Estimates, from a fitted model

For each compound: ML-estimated bulk modulus B [GPa]; ML-estimated volume per atom [Å³ per atom]
BPd: 209, 10.32
CaCs2C2O6: 41.3, 16.29
InHCl2: 12.0, 24.1
Na0.06Fe2.94N1.1 [P6_322]: 162, 10.35
Sc0.88Zr0.12Sn3 [Pm-3m]: 64, 23.7
CdPd3S4: 106, 18.10
AgNb3 [Pm-3n]: 174, 17.74
LaO: 129, 17.13